Rough figures, taken from calculations and perturbed at random.

The approximate r²SCAN+rVV10 unrelaxed work of separation for monolayer MoSSe (Se side down) on Sb(0001) is 0.39 J/m².
The predicted unrelaxed work of separation for Ir3Y on top of a-Al2O3 (remark: a learned potential made the glass), using approximate DFT-r2SCAN, is 2.49 J/m².
What does approximate DFT-r2SCAN give for the unrelaxed work of separation of Zn3Os on top of a-SiO2 (remark: a learned potential made the glass)? about 0.55 J/m².
For the unrelaxed work of separation for the IrTe2–1L PtS2 interface, the approximate r²SCAN+rVV10 value is about 0.50 J/m².
The approximate r²SCAN+rVV10 value of the unrelaxed work of separation for the TaSe2–1L BiOBr interface is 0.4 J/m².
If approximate DFT-r2SCAN is used for RuV on top of a-SiO2 (remark: a learned potential made the glass), the resulting unrelaxed work of separation is about 1.43 J/m².
Approximate r²SCAN+rVV10 unrelaxed work of separation for the IrO2(110)–1L SnS interface (remark: the sheet didn't stay whole): about 2.64 J/m².
Using approximate DFT-r2SCAN, we find that the unrelaxed work of separation for largely disordered LuTi on top of a-Al2O3, with 7 interfacial O atoms per nm² (remark: a learned potential made the glass) is about 2.8 J/m².
Question: For the Ag(100)–1L SnS2 interface, what is the unrelaxed work of separation in approximate r²SCAN+rVV10? Answer: about 1.09 J/m².
Within the approximate DFT-r2SCAN approximation, the unrelaxed work of separation for largely disordered LaNi on top of a-HfO2 (remark: a learned potential made the glass) takes the value 3.19 J/m².
